Estimated by a model fitted to DFT

At the estimated r2SCAN+rVV10 level, Zn(0001) on Al2SiO5(001) (andalusite structure) (remark: this method failed a lab check: a work of adhesion's change between two substrates) shows a work of separation of 0.6 J/m².

At the estimated r2SCAN+rVV10 level, MgO(100) [Fm-3m]/TlInSe<sub>2</sub>(211) [I4/mcm] shows a work of separation of 0.5 J/m².

At the estimated r2SCAN+rVV10 level, Sb(0001) [R-3m]/Pd<sub>2</sub>Si(11-21) [P-62m] shows a work of separation of 1 J/m².

According to estimated r2SCAN+rVV10, Fm-3m AgBr(110) on Pnma LaScO3(100) has a work of separation of 1.1 J/m².

According to estimated r2SCAN+rVV10, Nb(110) [Im-3m]/LaRh<sub>2</sub>(100) [Fd-3m] has a work of separation of 3.9 J/m².

According to estimated r2SCAN+rVV10, OsAs<sub>2</sub>(010) [Pnnm]/WS<sub>2</sub>(0001) [P6<sub>3</sub>/mmc] has a work of separation of 0.4 J/m².

At the estimated r2SCAN+rVV10 level, Fm-3m Ac(100) on I41/amd Mo2N(001) shows a work of separation of 2.2 J/m².

At the estimated r2SCAN+rVV10 level, LaRu<sub>2</sub>(100) [Fd-3m]/Co<sub>2</sub>MnAl(100) [Fm-3m] shows a work of separation of 4.1 J/m².